Estimates, from a fitted model

Slide 4: SrSi3O7 at a glance
ML-estimated C_11: 199 GPa
Slide 4: Na0.7Cs0.3Zn2AlO4 at a glance
ML-estimated bandgap: 4.71 electronvolts